MgMn3Te4 (magnesium manganese telluride) in No. 31 | ML-r²SCAN+rVV10 | logarithmic derivative of the magnetic moment with respect to volume 0.13
MgMn5O24Se6Ti in No. 1 | ML-r²SCAN+U | logarithmic derivative of the magnetic moment with respect to volume 0.05
Ga8Ni5Sn12Tm3Zr2 in No. 36 | ML-DFT (r2SCAN) (remark: 4f moments left out) | logarithmic derivative of the magnetic moment with respect to volume 2.99
BaCoNiO8Sm3 in No. 5 | ML-r²SCAN+U (remark: 4f moments left out) | logarithmic derivative of the magnetic moment with respect to volume 0.17
Zn-Co-Ni compound Zn5Co6Ni in No. 215 | ML-DFT (r2SCAN) | logarithmic derivative of the magnetic moment with respect to volume 0.83
TiNiIrAl in I-4m2 | ML-DFT (r2SCAN) | logarithmic derivative of the magnetic moment with respect to volume 1.25
Hf4NbIn3Co2Pd6 in Fm-3m | ML-DFT (r2SCAN) | logarithmic derivative of the magnetic moment with respect to volume 1.44
Cr5Se4Te4 in No. 12 | ML-DFT (r2SCAN) | logarithmic derivative of the magnetic moment with respect to volume 0.47
EuO3Sb in No. 140 | ML-DFT (r2SCAN) | logarithmic derivative of the magnetic moment with respect to volume 0.06
BaReIrB2 (barium rhenium iridium boride) in No. 119 | ML-DFT (r2SCAN) | logarithmic derivative of the magnetic moment with respect to volume 1.59
V-Pd-Fe compound VPdFe in No. 63 | ML-DFT (r2SCAN) | logarithmic derivative of the magnetic moment with respect to volume 1.68
double perovskite Ba2EuNbO6 in No. 225 | ML-DFT (r2SCAN) | logarithmic derivative of the magnetic moment with respect to volume 0.07
MgEuFeNbO6 in Pc | ML-r²SCAN+U | logarithmic derivative of the magnetic moment with respect to volume 0.08
Ta6Mn6Mo9Ir5 in P4/mmm | ML-DFT (r2SCAN) | logarithmic derivative of the magnetic moment with respect to volume 1.91
B6CrIr4Mo3Si2 in No. 38 | ML-DFT (r2SCAN) | logarithmic derivative of the magnetic moment with respect to volume 4.95
21R hexagonal perovskite Ba7Ca2Mn5O20 | ML-r²SCAN+U | logarithmic derivative of the magnetic moment with respect to volume 0.26